{"formula": "Ge4H8Cl3NO", "sg": "Cc", "xc": "ML-r²SCAN+rVV10 shifted to the HSE06 gap", "birefringence at long wavelengths": 0.054}
{"formula": "BaY2TiO6", "sg": "P42/n", "xc": "ML-r²SCAN shifted to the HSE06 gap", "birefringence at long wavelengths": 0.028}
{"formula": "K4InSbCl12", "sg": "P4/mmm", "xc": "ML-r²SCAN+rVV10 shifted to the HSE06 gap", "birefringence at long wavelengths": 0.0143}
{"formula": "O4H14MoN2S4", "sg": "P-1", "xc": "ML-r²SCAN+rVV10 shifted to the HSE06 gap", "birefringence at long wavelengths": 0.173}
{"formula": "Ba4Si2Te5Se3", "sg": "P1", "xc": "ML-r²SCAN+rVV10 shifted to the HSE06 gap", "birefringence at long wavelengths": 0.102}
{"formula": "Cs9Sr3V6InO24", "sg": "C2/c", "xc": "ML-r²SCAN shifted to the HSE06 gap", "birefringence at long wavelengths": 0.0236}
{"formula": "Cs2BiMoO4(PO4)", "sg": "Ibca", "xc": "ML-r²SCAN shifted to the HSE06 gap", "birefringence at long wavelengths": 0.031}
{"formula": "Cs2Co2(MoO4)3", "sg": "P212121", "xc": "ML-r²SCAN+U shifted to the HSE06 gap", "birefringence at long wavelengths": 0.0137}